Surrogate-model predictions

formula; symmetry; case; method; result
zinc-blende ZnSe; -; nearest-neighbor pair of substitutional lutetium on the zinc sublattice and gallium replacing a zinc atom; surrogate HSE06; binding energy (positive if they attract) (Ga_Zn(+1) + Lu_Zn(+1) → Ga_Zn–Lu_Zn(+2)) -0.23 eV
CaF2; Fm-3m; N_F-Re_Ca complex; ML-HSE06; stabilization energy of the pair in N_F(-1) + Re_Ca(+1) → N_F–Re_Ca(0) 3.16 eV
In0.5Ga0.5As, with In and Ga in alternate (001) planes (the real alloy is mostly random); -; Li_Ga-Cr_i pair; surrogate HSE06; binding energy associated with Li_Ga(-1) + Cr_i(+1) → Li_Ga–Cr_i(0) 1.59 eV
Si-I; -; vanadium in an interstitial position next to Cu in an interstitial position; ML-hybrid DFT (HSE06); binding energy (positive if they attract) (Fermi level at the valence band's top) -0.34 eV
β-Ga2O3; -; W on Ga's site next to interstitial F; surrogate HSE06; binding energy (Fermi level at mid-gap) 1.17 eV
bulk 2H-WSe2; -; Ba on W's site next to a vacancy of Se; surrogate HSE06; association energy for Ba_W(0) + v_Se(0) → Ba_W–v_Se(0) 1.79 eV
zinc-blende GaP; -; V_P vacancy next to an extra, interstitial O atom; ML-HSE06; binding energy (attraction positive) for v_P(-2) + O_i(0) → v_P–O_i(-2) 1.24 eV
C; Fd-3m; complex of a single O atom replacing C and a single C interstitial at nearest-neighbour separation; surrogate HSE06; binding energy in the neutral charge state 5.34 eV
β-Si3N4; -; Ta on the Si sublattice next to substitutional Ti on the Si site; estimated HSE06; binding energy of the complex formed via Ta_Si(0) + Ti_Si(-1) → Ta_Si–Ti_Si(-1) 0.77 eV
alpha-Al2O3; -; P_O-Zn_Al pair; surrogate HSE06; energy gain upon P_O(+4) + Zn_Al(0) → P_O–Zn_Al(+4) 3.45 eV
wurtzite ZnO; -; complex of substitutional Ga on the Zn sublattice and Si at an O site; ML-predicted HSE06; binding energy when E_F lies at the valence band's top -1.53 eV
alpha-SnO; P4/nmm; Al on Sn's site next to Nb on Sn's site; ML-estimated HSE06; energy lowering upon pairing, Al_Sn(0) + Nb_Sn(+1) → Al_Sn–Nb_Sn(+1) 0.04 eV
bixbyite In2O3; -; As on In's site next to Si on O's site; ML-predicted HSE06; binding energy (Fermi level at the host's own trapped hole's level) -1.85 eV
4H-SiC; -; substitutional Ga on the C site adjacent to an empty Si lattice site; ML-estimated HSE06; defect-pair binding energy for Ga_C(+2) + v_Si(0) → Ga_C–v_Si(+2) 3.87 eV
orthorhombic Si2N2O; -; substitutional Te on the N site as a nearest neighbour of the Fe_i defect; estimated HSE06; energy gain upon Te_N(+1) + Fe_i(+2) → Te_N–Fe_i(+3) -1.25 eV
monoclinic ZrO2; -; arsenic at a zirconium site paired with a nitrogen atom occupying an oxygen site; ML-predicted HSE06; binding energy (positive if they attract) (As_Zr(-3) + N_O(-1) → As_Zr–N_O(-4)) -0.55 eV
InGaZnO4; P2/m; vacancy on the Ga site beside Ti replacing an In atom, an ordered alloy; surrogate HSE06; binding energy when E_F lies at mid-gap 0.7 eV
polar orthorhombic HfO2; -; In_Hf-Te_O complex; surrogate HSE06; equilibrium binding energy at the host's own trapped hole's level 1.61 eV
wurtzite GaN; -; nearest-neighbor pair of interstitial beryllium and a Ti_Ga substitution; ML-HSE06; complex binding energy for total charge +1 0.68 eV
germanium; -; 1NN complex of the As-on-Ge substitution with an extra K atom between lattice sites; ML-estimated HSE06; pair binding energy for a Fermi level at the conduction band's bottom 0.11 eV
rutile SnO2; -; nearest-neighbour configuration of Br occupying one O site and H at an interstitial site; ML-HSE06; binding energy (positive if they attract) (Fermi level at the valence band's top) -0.7 eV
HfZrO4; Pc; Mg_Zr-Hf_i pair, an ordered alloy; ML-estimated HSE06; association energy for Mg_Zr(-2) + Hf_i(0) → Mg_Zr–Hf_i(-2) 0.57 eV
zinc-blende SiGe; -; nearest-neighbor pair of a Ni interstitial and Sb replacing a Si atom, an ordered alloy; ML-predicted HSE06; neutral-state association energy 0 eV
hexagonal La2O3; -; C at a site normally held by La directly beside the V_La defect; ML-HSE06; binding energy for C_La(+2) + v_La(0) → C_La–v_La(+2) 0.82 eV